| Formula | Symmetry | Case | Theory | E_f [eV] |
|---|---|---|---|---|
| orthorhombic K3AuS | Cmcm | neutral v_K center, under potassium-rich conditions | ML-r2SCAN | 2.3 |